monoclinic Bi2Se3O10 (11-1)/cubic K2Se (110) interface
functional: ML-r2SCAN+rVV10 with HSE06 band edges
valence offset (film less substrate): -2.18 eV

KLiHfCl6 in P-31c, no. 163
functional: ML-r2SCAN+rVV10
mean electron effective mass: 10.6 m_e

InGaAs (In content 81.25%)/AlPSb (Sb content 81.25%) heterojunction (substrate: In0.75Al0.25As(001))
functional: ML-HSE06 + SOC
remark: this method failed a lab check
electron barrier from the first layer into the second: 1.11 eV

Cu2GaBS4 in I-4, no. 82
functional: ML-r2SCAN+rVV10
formation energy: -0.55 eV/atom

rhombohedral Bi (01-12) on top of monoclinic LuNbO4 (22-1), fit 3
functional: ML-r2SCAN+rVV10 with HSE06 band edges
remark: this method failed a lab check
electron barrier: 1.27 eV

Co2MoAu(111) slab in Fm-3m, no. 225
functional: ML-r²SCAN
work function: 4.69 eV

amorphous Se71Ta23Al6 oxide
functional: an ML model of a learned potential
density: 4.39 g/cm³

AlB2-type YSi2 (10-10) on top of cubic BaS (100)
functional: ML-r2SCAN+rVV10 with HSE06 band edges
remark: this method failed a lab check
electron barrier: 0.85 eV

CdBr2 in P-3m1, no. 164, T = 300 K
functional: ML-r2SCAN+rVV10
isotopically pure lattice thermal conductivity: 1.83 W/(m K)

amorphous Al74La10Sb9Sc7 oxide
functional: ML-r²SCAN
remark: a learned potential made the glass
formation energy: -3.09 eV/atom

Sr3HfF10 in Cmcm, no. 63, fluorine interstitial
functional: ML-r2SCAN with HSE06 band edges
remark: further charges may be stable
transition level above valence band (+1/0): 0.86 eV

CsScSiO4 in Imm2, no. 44
functional: ML-r²SCAN
hole mass: 5.0 m_e

Y2C on Cd2SeTe(001)
functional: ML-r²SCAN
interface energy: -1.91 J/m²

I4/mmm TaNi2(001) on P63/mmc BN(0001)
functional: ML-r2SCAN+rVV10 with HSE06 band edges
remark: this method failed a lab check
electron barrier: 2.67 eV

Ti2Nb5Al in I4/mmm, no. 139
functional: ML-r²SCAN
plasma frequency: 4.03 eV

HgCd35Te28Se8 in P-4m2, no. 115
functional: ML-HSE06
estimated band gap: 1.25 eV